InPO4(112) grown on SrTiO3(110), lattice match 4 | ML-r2SCAN+rVV10 with HSE06 band edges | conduction band offset Ec(film) − Ec(substrate): 0.15 eV
SnTe(100) grown on La2Hf2O7(110) | ML-r2SCAN+rVV10 with HSE06 band edges | conduction band offset Ec(film) − Ec(substrate): -2.09 eV
RbF(100) grown on Cu2ZnGeSe4(001) | ML-r2SCAN+rVV10 with HSE06 band edges | conduction band offset Ec(film) − Ec(substrate): 2.98 eV
MgWO4(010) grown on La2Pd2O5(110) | ML-r2SCAN+rVV10 with HSE06 band edges | conduction band offset Ec(film) − Ec(substrate): -0.31 eV
BaTiF6(11-20) grown on tetragonal HfO2(001) | ML-r2SCAN+rVV10 with HSE06 band edges | conduction band offset Ec(film) − Ec(substrate): -2.12 eV
CdTe(110) grown on BiOI(001) | ML-r2SCAN+rVV10 with HSE06 band edges | conduction band offset Ec(film) − Ec(substrate): 0.80 eV
R-3c LaAlO3(01-12) on Pc Ag2ZnSiS4(010) | ML-r2SCAN+rVV10 with HSE06 band edges | conduction band offset Ec(film) − Ec(substrate): 1.43 eV
NaTlO2(10-14) grown on Li2ZrF6(10-10), lattice match 2 | ML-r2SCAN+rVV10 with HSE06 band edges | conduction band offset Ec(film) − Ec(substrate): -3.07 eV
CaCl2(100) grown on CsH(110) (Pm-3m), lattice match 2 | ML-r2SCAN+rVV10 with HSE06 band edges | conduction band offset Ec(film) − Ec(substrate): -0.52 eV
AlGaAs2(100) [zincblende (110)] grown on CuGaSe2(101) | ML-r2SCAN+rVV10 with HSE06 band edges | conduction band offset Ec(film) − Ec(substrate): 0.51 eV
TiCoSb(110) grown on CuInSe2(110) | ML-r2SCAN+rVV10 with HSE06 band edges | conduction band offset Ec(film) − Ec(substrate): 0.91 eV
Ba2ZnO3(001) grown on HgCdTe2(001) [zincblende (100)] | ML-r2SCAN+rVV10 with HSE06 band edges | conduction band offset Ec(film) − Ec(substrate): 2.53 eV
BaH2(100) grown on Lu2O3(100) | ML-r2SCAN+rVV10 with HSE06 band edges | conduction band offset Ec(film) − Ec(substrate): -0.24 eV
P4/nmm LaOF(001) on P63/mmc WSe2(0001), fit 2 | ML-r2SCAN+rVV10 with HSE06 band edges | conduction band offset Ec(film) − Ec(substrate): 3.27 eV
InTaO4(110) grown on MgF2(101) | ML-r2SCAN+rVV10 with HSE06 band edges | conduction band offset Ec(film) − Ec(substrate): -2.03 eV
R3m MoS2(0001) on P42/mbc PdSe(100) | ML-r2SCAN+rVV10 with HSE06 band edges | conduction band offset Ec(film) − Ec(substrate): 0.51 eV
Cs2PtC2(10-10) grown on BaMgF4(010) | ML-r2SCAN+rVV10 with HSE06 band edges | conduction band offset Ec(film) − Ec(substrate): -0.73 eV
ScNbO4(010) grown on YNbO4(110) | ML-r2SCAN+rVV10 with HSE06 band edges | conduction band offset Ec(film) − Ec(substrate): -0.43 eV
RbI(110) grown on CaZnF4(101) | ML-r2SCAN+rVV10 with HSE06 band edges | conduction band offset Ec(film) − Ec(substrate): 0.13 eV
GdGaO3(100) grown on Si(100), lattice match 2 | ML-r2SCAN+rVV10 with HSE06 band edges (remark: 4f levels left out) | conduction band offset Ec(film) − Ec(substrate): 0.71 eV
CaO2(001) grown on K3P(0001) | ML-r2SCAN+rVV10 with HSE06 band edges | conduction band offset Ec(film) − Ec(substrate): 1.30 eV
cubic CdSe(110) grown on As2S3(010) | ML-r2SCAN+rVV10 with HSE06 band edges | conduction band offset Ec(film) − Ec(substrate): -0.96 eV
KF(100) grown on BaZrO3(100) | ML-r2SCAN+rVV10 with HSE06 band edges | conduction band offset Ec(film) − Ec(substrate): 0.73 eV
Li2S(111) grown on Si3Ge(110) [diamond structure (100)], lattice match 2 | ML-r2SCAN+rVV10 with HSE06 band edges | conduction band offset Ec(film) − Ec(substrate): 1.63 eV